Machine-learning estimates, not calculations

estimated r2SCAN+rVV10 gives a Zr₉S₂ (101)/Sr₃SnO (100) junction a work of separation of 1.91 J/m².

estimated r2SCAN+rVV10 gives a Ta₃Al₂C (100)/Rb₂SnCl₆ (100) junction (remark: this method failed a lab check: work of separation) a work of separation of 0.78 J/m².